All results below come from a machine-learned surrogate that estimates what the named method would give; none is a calculation or measurement. Some random noise has been added.

The binding energy (positive if they attract) (between neutral defects) obtained with estimated HSE06 for interstitial Al adjacent to Al-site Ru in wurtzite AlN is about 3.24 eV.
Result for Pt(111) bonded to Al2O3(0001) (corundum structure) with C at a coverage of 0.62 ML in between (remark: this method failed a lab check: a work of adhesion's change between two substrates), estimated r²SCAN+rVV10 level, relaxed separation work: 0.9 J/m^2.
Q: What is the estimated HSE06 total association energy (energy released when the vacancy and all dopants come together, all species neutral) for the ZnCV complex in diamond-cubic Ge (Fd-3m)? A: 1.1 eV.
The binding energy Eb for neutral pair from neutral constituents (energy released on pairing) that estimated HSE06 assigns to La on Al's site next to interstitial Pd in theta-Al2O3 (C2/m) is 0.78 eV.
Within estimated HSE06, the complex binding energy (positive means attraction) for neutral pair from neutral constituents for a complex of a calcium-on-zirconium substitution and a zirconium interstitial (Ca_Zr–Zrᵢ) in zircon (ZrSiO₄) comes to 8.2 eV.
The interfacial work of separation obtained with estimated r²SCAN+rVV10 for the Pt(001)/BiOCl(001) (matlockite type) stack with O at a coverage of 0.90 ML between the layers (remark: this method failed a lab check: a work of adhesion's change between two substrates) is 0.6 J/m^2.
The estimated r2SCAN prediction for the interface segregation energy of the Te_Si substitutional defect at the Si3Ge(001) face beneath a layer of Ta0.8B0.2O2.3 (remark: an idealized interface; a learned potential made the glass) is -1.0 eV.
Checked the estimated r²SCAN+rVV10 separation energy per unit area (after relaxation, impurity kept on the side that minimizes the energy) for the TiN(001)/ZrO2(-111) (baddeleyite structure) junction incorporating Cl at 1/3 monolayer coverage (remark: this method failed a lab check: a work of adhesion's change between two substrates) and got 0.53 J/m^2.
Our estimated HSE06 estimate of the E_bind for neutral defects (energy released on pairing) for Si on Zn's site next to interstitial N in zinc-blende ZnSe (F-43m) is about 3.3 eV.
If estimated HSE06 is used for interstitial Cr next to interstitial N in theta-Al2O3 (C2/m), the resulting binding energy (positive if they attract) (between neutral defects) is 6.1 eV.
Based on estimated HSE06, the binding energy (positive if they attract) (between neutral defects) for a nearest-neighbor Te$_{\mathrm{O}}$–Zn$_{\mathrm{i}}$ pair in anatase TiO$_2$ (I4$_1$/amd) is estimated at 0.1 eV.
Checked the estimated r2SCAN segregation energy per dopant atom for Hf at an interstitial site at the interface that Si(001) forms with VN (remark: an idealized interface) and got about -3.4 eV.
The estimated HSE06 number for the binding energy (positive if they attract) (between neutral defects) of the (P_S + Pdᵢ) complex in 2H-WS₂ (P6₃/mmc, no. 194) is 1.92 eV.
Here the interfacial work of separation for an interface holding 4.0e14 Al atoms per square centimetre between Ce(111) and MoB(110) (α-MoB type) (remark: this method has passed no lab check, and failed one on pairs that react) is given by estimated r²SCAN+rVV10 as 3.4 J/m^2.
The estimated r2SCAN prediction for the interfacial work of separation of Ta2O5(110) (B-type pentoxide type) covered first with Cl at 1/2 monolayer coverage and then with Ir(111) (remark: not checked against measurements) is 0.2 J/m^2.
